According to ML-r2SCAN, Sr6Nb4SiGe3 (space group C2) has a ρ(300 K) of 159 uOhm cm.
According to ML-PBEsol, Ti2Ga3Sn3 (space group Pmmm) has a ρ(300 K) of 30.7 uOhm cm.
According to ML-r2SCAN, K9Nb5ZnAg3Ir4 (space group P1) has a ρ(300 K) of 77 uOhm cm.
At the ML-r2SCAN level, LaBe₆Si₄ (space group P-31m, #162) shows a ρ(300 K) of 20.0 uOhm cm.
At the ML-r2SCAN level, La5AlTe4 (space group I4/m) shows a ρ(300 K) of 37.4 uOhm cm.
At the ML-r2SCAN level, CaCu₂ (space group Fd-3m, #227) shows a ρ(300 K) of 9.7 uOhm cm.
At the ML-r2SCAN level, Mg₁₇Ge₁₂ (space group I-43m, #217) shows a ρ(300 K) of 98 uOhm cm.
According to ML-PBEsol, ScRu₄N₅ (space group I4/m, #87) has a ρ(300 K) of 48 uOhm cm.
According to ML-r2SCAN, PdTeSe (space group P2₁/m, #11) has a ρ(300 K) of 41.8 uOhm cm.
According to ML-r2SCAN, RuIrTe₄ (space group P2/m, #10) has a ρ(300 K) of 48 uOhm cm.
At the ML-r2SCAN level, ZrGa₃ (space group Pm-3m, #221) shows a ρ(300 K) of 14.7 uOhm cm.
At the ML-r2SCAN level, Hf₃Ti₃PdW (space group I422, #97) shows a ρ(300 K) of 104 uOhm cm.
At the ML-r2SCAN level, Zr2MgSi (space group P21/m) shows a ρ(300 K) of 47 uOhm cm.
At the ML-r2SCAN level, Rh3Mg2Si4 (space group Imm2) shows a ρ(300 K) of 43.5 uOhm cm.
At the ML-r2SCAN level, MnTi2O (space group Cmmm) shows a ρ(300 K) of 39.7 uOhm cm.
According to ML-PBEsol, Mg₃Fe₁₄Ag₁₃Ir₂ (space group R-3m, #166) has a ρ(300 K) of 15.7 uOhm cm.